Calculated results with some random noise added

With approximate r2SCAN, we obtain for Mn migration by the vacancy mechanism in ZrN (Fm-3m) (rock-salt, on Zr's site, paired with a vacancy of Zr) (remark: The lowest form has the vacancy as far from the guest as the definition allows, so they may repel, and be kept together only by the definition) a migration barrier (in all three dimensions) of 3.42 eV.
Calculations on diffusion of interstitial N in zinc-blende CdTe (q=+1, unpaired electrons: 2) with approximate r2SCAN yield a migration barrier (in all three dimensions) of 0.98 eV.
With approximate r2SCAN, we obtain for diffusion of interstitial O in hexagonal BN (q=0) a migration barrier (within the (0 0 1) plane) of 0.78 eV.
Calculations on Cu migration by the vacancy mechanism in ZnSe (F-43m) (zinc-blende, on Zn's site, paired with a vacancy of Zn, charge -3) with approximate HSE06 (remark: The guest and the vacancy have formal charges of one sign, so they may repel, and be kept together only by the definition) yield a migration barrier (in all three dimensions) of 1.02 eV.
With approximate r2SCAN, we obtain for diffusion of interstitial P in wurtzite GaN (q=+3) a migration barrier (within the (0 0 1) plane) of 1.24 eV.
With approximate r2SCAN, we obtain for Cr migration by the interstitial mechanism in Si2N2O (Cmc21) (orthorhombic, charge +2, unpaired electrons: 4) a migration barrier (along [0 0 1]) of 0.52 eV.
Calculations on diffusion of interstitial P in rhombohedral LaAlO<sub>3</sub> (q=-1) with approximate r2SCAN (remark: r2SCAN's barrier changed by -0.32 eV from the smaller supercell to the larger, so it may not be converged in the cell's size) yield a migration barrier (in all three dimensions) of 0.46 eV.
With approximate HSE06, we obtain for diffusion of interstitial Pd in zinc-blende GaSb (q=0) a migration barrier (in all three dimensions) of 0.31 eV.
With approximate HSE06, we obtain for diffusion of interstitial Ge in zinc-blende BAs (q=0) a migration barrier (in all three dimensions) of 2.25 eV.
Calculations on diffusion of the In<sub>La</sub>-V<sub>La</sub> complex in hexagonal La<sub>2</sub>O<sub>3</sub> (q=-3) with approximate HSE06 yield a migration barrier (within the (0 0 1) plane) of 2.15 eV.
With approximate r2SCAN, we obtain for Si migration by the interstitial mechanism in GaP (F-43m) (zinc-blende, charge +2) a migration barrier (in all three dimensions) of 1.24 eV.
With approximate r2SCAN, we obtain for diffusion of interstitial Ta in α-quartz GeO<sub>2</sub> (q=+5) (remark: r2SCAN's barrier changed by +0.38 eV from the smaller supercell to the larger, so it may not be converged in the cell's size) a migration barrier (in all three dimensions) of 1.76 eV.